Surrogate-model predictions for known or invented materials.

ordered Ti0.5Zr0.5Ir3 (P4/mmm) by ML-r2SCAN meta-GGA => Drude plasma frequency 5.75 eV
AlBa3 (Cmcm) by ML-r2SCAN meta-GGA => Drude plasma frequency 1.51 eV
Hg2Gd6O (C2/m) by ML-r²SCAN+rVV10 => Drude plasma frequency 2.02 eV
HfZrTaRu3 (Cm) by ML-r2SCAN meta-GGA => Drude plasma frequency 3.94 eV
Ni3Co3Zr2 (Pmmm) by ML-r2SCAN meta-GGA => Drude plasma frequency 3.43 eV
Au18Co5Al7 (C2/m) by ML-r2SCAN meta-GGA => Drude plasma frequency 3.60 eV
Al2Sc2Ti7 (C2/m) by ML-r2SCAN meta-GGA => Drude plasma frequency 1.70 eV
GaPt8Si2 (C2/m) by ML-r2SCAN meta-GGA => Drude plasma frequency 4.17 eV
BaPd9Mg2 (R-3m) by ML-r2SCAN meta-GGA => Drude plasma frequency 3.05 eV
Y6Cu5Zn (Cmmm) by ML-r2SCAN meta-GGA => Drude plasma frequency 4.12 eV
Cr6O5 (C2/m) by ML-r2SCAN meta-GGA => unscreened plasma frequency ω_p from the r²SCAN functional 1.65 eV
Al4Cu9Ba (Ima2) by ML-r2SCAN meta-GGA => Drude plasma frequency 4.17 eV